Surrogate-model predictions

The Kᵢ-N(O) associate in α-alumina in R3̄c, no. 167 was studied in ML-hybrid DFT (HSE06) (remark: shallow levels aren't counted), where its (+1/0) charge transition level above the VBM equals 2.44 eV.
Within ML-predicted hybrid DFT (HSE06), the Te(Si)-Co(Si) associate in diamond cubic silicon in Fd3̄m, no. 227 is found to have an E_bind (Co(Si)⁰ + Te(Si)⁺¹ ⇌ (Co(Si)–Te(Si))⁺¹, positive = bound) of 1.51 eV.
Feᵢ migration in rhombohedral yttrium oxyfluoride in R3̄m, no. 166 (doubly positive) was studied in ML-predicted DFT (r2SCAN), where its migration barrier equals 2.08 eV.
The Zr(Be)-Mg(Be) associate in alpha-beryllium oxide was studied in ML-hybrid DFT (HSE06) (remark: shallow levels aren't counted), where its (+1/0) charge transition level above the VBM equals 6.09 eV.
The W(In)-Mo(In) associate in cubic indium oxide was studied in surrogate hybrid DFT (HSE06), where its E_bind (neutral defects, positive = bound) equals -0.29 eV.
Within estimated hybrid DFT (HSE06), Ca on B's site next to interstitial H in BN in F-43m (remark: shallow levels aren't counted) is found to have a (+1/0) charge transition level above the VBM of 0.36 eV.
The Niᵢ-La(Zn) associate in wurtzite zinc oxide in P6₃mc, no. 186 was studied in ML-estimated hybrid DFT (HSE06), where its E_bind (La(Zn)⁺¹ + Niᵢ⁰ ⇌ (La(Zn)–Niᵢ)⁺¹, positive = bound) equals 0.08 eV.
The Gaᵢ-P(Ga) associate in beta-gallium oxide was studied in ML-hybrid DFT (HSE06) (remark: shallow levels aren't counted), where its (+5/+3) charge transition level above the VBM equals 2.25 eV.
Within ML-hybrid DFT (HSE06), the Naᵢ-As(Ge) associate in diamond-cubic germanium in Fd3̄m, no. 227 is found to have an E_bind (As(Ge)⁺¹ + Naᵢ⁺¹ ⇌ (As(Ge)–Naᵢ)⁺², positive = bound) of -0.32 eV.
Within ML-estimated hybrid DFT (HSE06), Mo on Al's site next to interstitial Na in wurtzite AlN in P63mc is found to have an E_bind (Mo(Al)⁻¹ + Naᵢ⁻¹ ⇌ (Mo(Al)–Naᵢ)⁻², positive = bound) of 1.87 eV.
Within ML-DFT (r2SCAN), Ti migration by the interstitial mechanism in SiC in P63mc (4H, charge 0) is found to have a migration barrier of 2.47 eV.
Within ML-estimated hybrid DFT (HSE06), Ba on Zr's site next to W on Zr's site in monoclinic ZrO2 in P21/c is found to have an E_bind (neutral defects, positive = bound) of 4.46 eV.
Ba on Ga's site next to Si on Ga's site in wurtzite GaN in P63mc was studied in ML-estimated hybrid DFT (HSE06), where its E_bind (Ba(Ga)⁺¹ + Si(Ga)⁺¹ ⇌ (Ba(Ga)–Si(Ga))⁺², positive = bound) equals 0.12 eV.
Within ML-predicted hybrid DFT (HSE06), Cd on Ga's site next to Se on P's site in zinc-blende GaP in F-43m is found to have an E_bind (Fermi energy at mid-gap, positive = bound) of 0.58 eV.
Within ML-predicted DFT (r2SCAN), Bᵢ migration in ordered crystalline IGZO in P2/m, no. 10 (singly negative) is found to have a migration barrier of 1.61 eV.
The Cᵢ-Ge(Sn) associate in tetragonal tin monoxide was studied in ML-predicted hybrid DFT (HSE06) (remark: shallow levels aren't counted), where its (+2/0) charge transition level above the VBM equals 0.49 eV.
Sn-vacancy-assisted migration of Sn-site Y in rutile tin dioxide in P4₂/mnm, no. 136 (net charge -5) was studied in ML-predicted hybrid DFT (HSE06), where its migration barrier equals 2.82 eV.
The Kᵢ-Ti(W) associate in 2H-tungsten disulfide in P6₃/mmc, no. 194 was studied in surrogate hybrid DFT (HSE06) (remark: shallow levels aren't counted), where its (0/−1) charge transition level above the VBM equals 0.23 eV.
Within ML-hybrid DFT (HSE06), the Ta(Si)-Sn(Si) associate in zircon (ZrSiO₄) is found to have an E_bind (Fermi energy at the valence band edge, positive = bound) of -0.01 eV.
Within surrogate hybrid DFT (HSE06), P on S's site next to Y on Mo's site in 2H-MoS2 in P63/mmc is found to have an E_bind (P(S)⁻¹ + Y(Mo)⁻¹ + h⁺ ⇌ (P(S)–Y(Mo))⁻¹, positive = bound) of 0.18 eV.
Within surrogate hybrid DFT (HSE06), Zr on Ga's site next to interstitial C in zinc-blende GaAs in F-43m (remark: shallow levels aren't counted) is found to have a (0/−1) charge transition level above the VBM of 1.25 eV.
Within surrogate hybrid DFT (HSE06), the Cuᵢ-Mg(Si) associate in quartz (silica) in P3₂21, no. 154 (remark: shallow levels aren't counted) is found to have a (+1/0) charge transition level above the VBM of 2.43 eV.
Zn-vacancy-assisted migration of Zn-site Zr in zinc-blende ZnSe in F4̄3m, no. 216 (net charge 0) was studied in estimated DFT (r2SCAN), where its migration barrier equals 1.6 eV.
Within ML-predicted hybrid DFT (HSE06), the Ti(Cu)-Be(Cu) associate in cuprite cuprous oxide is found to have an E_bind (neutral defects, positive = bound) of 0.65 eV.
Within surrogate hybrid DFT (HSE06), the V(Si)-Ag(Ge) associate in zinc-blende SiGe (atomically ordered alloy) is found to have an E_bind (Ag(Ge)⁰ + V(Si)⁺¹ ⇌ (Ag(Ge)–V(Si))⁺¹, positive = bound) of 1.81 eV.
Within estimated hybrid DFT (HSE06), As on La's site next to Be on La's site in rhombohedral LaAlO3 in R-3c is found to have an E_bind (neutral defects, positive = bound) of 2.29 eV.
The Liᵢ-V(N) associate in beta-silicon nitride was studied in ML-estimated hybrid DFT (HSE06), where its E_bind (V(N)⁻¹ + Liᵢ⁺¹ ⇌ (V(N)–Liᵢ)⁰, positive = bound) equals 2.04 eV.
Within surrogate hybrid DFT (HSE06), the Beᵢ-Alᵢ associate in zinc-blende aluminum arsenide in F4̄3m, no. 216 is found to have an E_bind (neutral defects, positive = bound) of 0.78 eV.
Within estimated DFT (r2SCAN), Tiᵢ migration in polar orthorhombic hafnium oxide in Pca2₁, no. 29 (singly positive) is found to have a migration barrier of 2.47 eV.
Within ML-predicted hybrid DFT (HSE06), the Cᵢ-Ru(C) associate in diamond (carbon) is found to have an E_bind (Fermi energy at mid-gap, positive = bound) of 4.8 eV.
Ti-vacancy-assisted migration of Ti-site Se in rock-salt titanium carbide in Fm3̄m, no. 225 was studied in ML-predicted DFT (r2SCAN), where its migration barrier equals 5.25 eV.
Within ML-predicted hybrid DFT (HSE06), Sbᵢ migration in orthorhombic yttrium fluoride in Pnma, no. 62 (net charge +5) is found to have a migration barrier of 2.27 eV.